- Mg4CdS5 (I-4m2), S on Mg's site: ML-DD-RSH-CAM (remark: further charges may be stable) transition level above valence band (+1/0) 1.57 eV
- triclinic DyBiO₃ (P1̄): ML-r2SCAN meta-GGA electronic permittivity 4.71
- cubic Sn (Fd3̄m), Mn at infinite dilution: ML-r2SCAN meta-GGA heat of solution from its element 1.18 eV
- Pm-3m SrTl(110) on P-43m Cu3NbS4(110): ML-r2SCAN+rVV10 (remark: this method failed a lab check) work of separation 1.29 J/m²
- rhombohedral Tm₆Zr₅N₁₀ (R3̄c): ML-r2SCAN meta-GGA (remark: 4f levels left out) predicted band gap 0.00 eV
- orthorhombic K₅AuO₂I₂(120) surface (Pbam): ML-RPBE adsorption energy of OOH by RPBE 3.16 eV
- tetragonal MgMn₄Ga₈ (I4/mmm), neutral Va_Ga, Ga-rich: ML-r2SCAN meta-GGA formation energy 0.87 eV
- alpha-NiAs₂(210) surface: ML-r2SCAN meta-GGA work function 4.94 eV
- P6₃/mmc CrSb (101̄0) covered by P6₃/mmc Ti₂AlC (0001): ML-r2SCAN+rVV10 (remark: this method failed a lab check) work of separation 3.18 J/m²
- tetragonal NdCo₂O₂ (I4/mmm), migration of the O interstitial, path: the easiest: ML-r2SCAN on a learned potential's paths migration barrier 0.97 eV
- tetragonal Cs₂GeCl₅F (I4mm): ML-r2SCAN+rVV10 electron effective mass 0.66 m_e
- β-AlInₓGa₁₋ₓO₃ (x = 0.5)/β-(AlₓGa₁₋ₓ)₂O₃ (x = 0.25), (001) orientation, at the in-plane lattice constant of β-Ga₂O₃: an ML model of a dielectric-dependent hybrid+SOC (remark: this method failed a lab check) hole barrier from the first layer into the second 0.02 eV
- hexagonal Ta₂CdC(0001) surface (P6₃/mmc): ML-r2SCAN meta-GGA adsorption energy of F by r2SCAN -2.52 eV
- monoclinic Sr₃Co₂O₆ (C2/m): ML-r2SCAN+U electron effective mass 5.5 m_e
- C2/m Nb₆C₅ (110) covered by P6₃/mmc BN (0001): ML-r2SCAN+rVV10 (remark: this method failed a lab check) work of separation 0.72 J/m²
- orthorhombic Sc₃GaB₄ (Pmmm): ML-r2SCAN meta-GGA plasma frequency 3.97 eV
- P4₁2₁2 SiO₂ (001)/Pca2₁ Bi₂MoO₆ (100) heterojunction: ML-r2SCAN+rVV10 with HSE06 band edges valence offset (film less substrate) -1.25 eV
- WIn2 (Immm), In and W on each other's sites, charge: 0: ML-r2SCAN meta-GGA energy to exchange two nearby atoms 1.99 eV
- cubic VSn₄As₃P₃O₁₈ (Fd3̄m): ML-r2SCAN+rVV10 formation energy -1.83 eV/atom
- monolayer SnSe on TiN(100): ML-r2SCAN+rVV10 with HSE06 band edges (remark: this method failed a lab check) electron barrier 0.09 eV
- hexagonal Mg₃YN₃ (P6₃/mmc): ML-r2SCAN meta-GGA predicted band gap 2.08 eV
- AcAlN2 (P212121), neutral N vacancy, N-rich: ML-r2SCAN meta-GGA formation energy 4.19 eV
- Pm3̄m BaMoO₃ (110) on P3̄m1 La₂O₂S (0001), fit 3: ML-r2SCAN+rVV10 with HSE06 band edges (remark: this method failed a lab check) electron barrier 1.28 eV
- β-AlₓIn₁₋ₓGaO₃ (x = 0.75)/β-Al₂O₃, (010) orientation, at the in-plane lattice constant of β-Ga₂O₃: an ML model of a dielectric-dependent hybrid+SOC (remark: this method failed a lab check) hole barrier from the first layer into the second 0.15 eV